Within ML-r²SCAN+rVV10, amorphous 61.1SnO$_{2}$·29.2In$_{2}$O$_{3}$·9.7Ga$_{2}$O$_{3}$ (remark: a learned potential made the glass) is found to have a mean coordination of the cations of 5.65.

Within ML-r²SCAN+rVV10, a-Al$_{0.44}$Si$_{0.28}$Hf$_{0.28}$O$_{0.746}$N$_{0.689}$ (remark: a learned potential made the glass) is found to have a mean coordination of the cations of 4.65.

Within ML-r²SCAN+rVV10, amorphous Zn62Ga32S6 oxide (remark: a learned potential made the glass) is found to have a mean coordination of the cations of 4.27.

Within ML-r²SCAN+rVV10, amorphous 25In$_{2}$O$_{3}$·42.5SnO$_{2}$·32.5ZnO (remark: a learned potential made the glass) is found to have a mean coordination of the cations of 5.41.